Calculated results with some random noise added

wurtzite AlN (space group P6₃mc), Y_Al-Sc_Al associate by approximate HSE => trap depth Ec − Et (+/0) 5.66 eV
alpha-Al2O3 (space group R-3c), Ca on Al's site next to a vacancy of Al by approximate HSE (remark: Ca_Al–v_Al(+1) can rearrange into a lower defect; a lower state of Ca_Al–v_Al(+1) may be missing; Ca_Al–v_Al(0) can rearrange into a lower defect; Ca_Al–v_Al can rearrange into a lower defect) => trap depth Ec − Et (+/0) 6.5 eV
4H-SiC, substitutional vanadium impurity at the Si site complexed with a substitutional Ga impurity at the Si site by approximate HSE => trap depth Ec − Et (-/2-) 0.05 eV
zircon-type ZrSiO₄, P_Si-Al_Si associate by approximate HSE => trap depth Ec − Et (+/0) 6.72 eV
ordered Hf₀.₅Zr₀.₅O₂ (space group Pc), V_Hf-W_Hf associate, ordered alloy by approximate HSE (remark: W_Hf–v_Hf(-4) may not be converged; W_Hf–v_Hf(-5) may not be converged; W_Hf–v_Hf can rearrange into a lower defect; a level of W_Hf–v_Hf may be missing) => trap depth Ec − Et (4-/5-) 0.66 eV